# Output of a DFT surrogate for known or invented materials (not first-principles results)

According to ML-r²SCAN, TmTi₄N₃ in P6₃/mmc (remark: without LO-TO splitting) has a top zone-centre optical mode of 606 1/cm.

At the ML-r2SCAN+D3 level, non-crystalline Ge₁₉Sb₂₂Se₁₈S₄₁ (remark: a learned potential made the glass) shows a predicted band gap excluding tail states of 1.85 eV.

At the ML-r2SCAN+U level, a neutral O vacancy in SiMoO4 in Cmmm (O-rich) shows a defect formation energy of 5.19 eV.

At the ML-r²SCAN level, a neutral arsenic vacancy (V_As) in TaRuAs in Ima2 (As-rich conditions) shows a defect formation energy of 3.47 eV.